Properties predicted by machine learning for known or invented materials (not simulated directly)

Task: estimate the ML-r2SCAN result for Ga1 Mg1 Pd2 in Cmcm, no. 63.
Answer: room-temperature resistivity 8.5 μΩ cm

Task: estimate the ML-r2SCAN result for LaHfMg18TiGa3 in C2.
Answer: room-temperature resistivity 48 μΩ cm

Task: estimate the ML-PBEsol result for Mn3 Pt2 in P4/mmm, no. 123.
Answer: room-temperature resistivity 14.8 μΩ cm

Task: estimate the ML-r2SCAN result for Al1 Au2 Mg2 in P4/mbm, no. 127.
Answer: room-temperature resistivity 10.3 μΩ cm

Task: estimate the ML-r2SCAN result for C1 Ga1 Zr3 in Cmcm, no. 63.
Answer: room-temperature resistivity 40.4 μΩ cm

Task: estimate the ML-PBEsol result for As7 Co5 Pt6 Th3 in I4/mmm, no. 139.
Answer: room-temperature resistivity 60 μΩ cm

Task: estimate the ML-r2SCAN result for Ge2 Y1 in R-3m, no. 166.
Answer: room-temperature resistivity 43.0 μΩ cm

Q: What does ML-r2SCAN give for LaNiAgSn2 in Pmmn?
A: The room-temperature resistivity is 23.1 μΩ cm.